Estimated by a model fitted to DFT

zincblende gallium(III) arsenide, scandium-niobium pair (Sc_Ga–Nb_Ga)
functional: ML-predicted HSE
remark: shallow levels aren't counted
transition level above valence band (+2/+1): 0.4 eV

ordered Hf0.5Zr0.5O2 in Pc, monoclinic, scandium-gallium pair (Sc_Zr–Ga_Hf), ordered alloy structure
functional: ML-predicted HSE
remark: shallow levels aren't counted
transition level above valence band (0/-2): 1.23 eV

α-Al2O3 in R-3c, Fe on Al's site next to Te on O's site
functional: ML-HSE
remark: shallow levels aren't counted
transition level above valence band (+4/+3): 0.39 eV

3C-gallium(III) phosphide, zirconium-indium pair (Zr_Ga–In_Ga)
functional: surrogate HSE
remark: shallow levels aren't counted
transition level above valence band (+1/0): 1.82 eV

cubic indium(III) oxide, molybdenum-calcium pair (Mo_In–Ca_In)
functional: estimated HSE
remark: shallow levels aren't counted
transition level above valence band (+2/+1): 2.02 eV

rutile SnO2 in P42/mnm, B on Sn's site next to Na on Sn's site
functional: surrogate HSE
remark: shallow levels aren't counted
transition level above valence band (+1/0): 0.46 eV

InGaZnO4 in P2/m, Sr on Ga's site next to Te on O's site, an ordered alloy
functional: estimated HSE
remark: shallow levels aren't counted
transition level above valence band (+3/+1): 1.11 eV

monoclinic hafnia, scandium-nickel pair (Sc_Hf–Ni_Hf)
functional: ML-predicted HSE
remark: shallow levels aren't counted
transition level above valence band (0/-1): 0.96 eV